formula; theory; remark; E [GPa]
amorphous Nb20.1Y9.5Ta4.4O46.8N19.1; ML-r2SCAN+rVV10; a learned potential made the glass; 118